compound	space group	case	functional	IP [eV]
hexagonal zinc(II) selenide (11-20) surface	P6_3mc, no. 186	from the bulk band edges	ML-hybrid DFT (HSE06)	6.26
In3CrS6	R3	(10-10) surface, from the bulk band edges	ML-hybrid DFT (HSE06)	6.88
monoclinic SrWF5 (010) surface	C2/c, no. 15	from the bulk band edges	ML-hybrid DFT (HSE06)	5.02
orthorhombic YFe5O9 (010) surface	Fmm2, no. 42	from the bulk band edges	ML-hybrid DFT (HSE06)	7.20
orthorhombic KSrNb2O6F (001) surface	Immm, no. 71	from the bulk band edges	ML-hybrid DFT (HSE06)	5.62
YNi2As3O11	P-1	(001) surface, from the bulk band edges	ML-hybrid DFT (HSE06)	8.27
tetragonal Ca4Hf3O10 (100) surface	I4/mmm, no. 139	from the bulk band edges	ML-hybrid DFT (HSE06)	5.61
Fr4PbO4	P21/c	(010) surface, from the bulk band edges	ML-r²SCAN+rVV10	3.34